Wherever a method is named below, the value is a machine-learned estimate of what it would give, not a calculation or measurement. Some random noise has been added.

The surrogate HSE06 number for the binding energy E_b (neutral defects, positive if bound) of the Au–S complex (Au_i–S_O) in alpha-Al2O3 (R-3c, no. 167) is 0.4 eV.
The short answer is that the surrogate HSE06 binding energy Eb (positive = bound) for neutral pair from neutral constituents for Cu on W's site next to interstitial Nb in 2H-WS2 (P63/mmc) is 5.7 eV.
In this work, the pairing energy for neutral defects (energy released on pairing) for a nearest-neighbor Br_O–Li_Ti pair in rutile TiO2 (P42/mnm) at the surrogate HSE06 level is 4.5 eV.
In this work, the binding energy of the complex (energy cost of separating the pair) for neutral defects for interstitial Mo next to interstitial Mo in rutile TiO2 (P42/mnm) at the surrogate HSE06 level is about 0.5 eV.
Entry for a complex of one tungsten atom adsorbed on the sheet and an added ruthenium atom on top of the layer at nearest-neighbour separation in 1L MoSe2: surrogate HSE06 neutral-pair binding energy (positive when the pair is more stable than its separate neutral parts) = 2.8 eV.
With the surrogate HSE06 functional, the binding energy (drop in energy from two distant neutral defects to one neutral pair) for oxygen substituting for Mo and boron occupying one Te site side by side in 1L MoTe2 works out to about 2.8 eV.
What does surrogate HSE06 give for the binding energy of the complex (> 0 is attractive) for neutral defects of As substituting for S next to an interstitial Ru atom (As_{S}–Ruᵢ) in molybdenite (molybdenum(IV) sulfide) (P6₃/mmc)? 1.2 eV.
